compound & symmetry & system & theory & energy to exchange two nearby atoms [eV] \\
\hline
LiMgAlP2 & F-43m & P and Al on each other's sites, charge: 0 & ML-r2SCAN+rVV10 & 3.21 \\
vanadium aluminum germanide (V$_{2}$Al$_{5}$Ge$_{5}$) & #63 & Al–Ge exchange defect, charge: 0 & ML-r²SCAN & 0.55 \\
TaNi2S2 & Pnma & Ni and Ta on each other's sites, charge: 0 & ML-r2SCAN+rVV10 & 3.12 \\
intermetallic Na$_{4}$Bi$_{3}$ & #71 & Na–Bi exchange defect, charge: 0 & ML-r²SCAN & 0.95 \\
LaMnGe2 & Ia-3 & La and Ge on each other's sites, charge: 0 & ML-r²SCAN & 3.51 \\
intermetallic BaFe$_{3}$ & #166 & Ba–Fe exchange defect, charge: 0 & ML-r²SCAN & 3.23 \\
C$_{3}$H$_{4}$CuN$_{3}$S & #143 & C–S exchange defect, charge: 0 & ML-r²SCAN & 2.62 \\
strontium scandium manganese oxide (SrScMn$_{2}$O$_{5}$) & #123 & Mn–Sc exchange defect, charge: 0 & ML-r2SCAN+U & 1.32 \\
intermetallic Co$_{2}$Zn$_{5}$ & #194 & Zn–Co exchange defect, charge: 0 & ML-r²SCAN & 0.15 \\
intermetallic YPtIn$_{4}$ & #139 & In–Pt exchange defect, charge: 0 & ML-r²SCAN & 1.76 \\
barium hafnium sulfide (BaHf$_{4}$S$_{8}$) & #166 & S–Hf exchange defect, charge: 0 & ML-r²SCAN & 5.62 \\
intermetallic RuSc$_{3}$ & #194 & Sc–Ru exchange defect, charge: 0 & ML-r²SCAN & 2.35 \\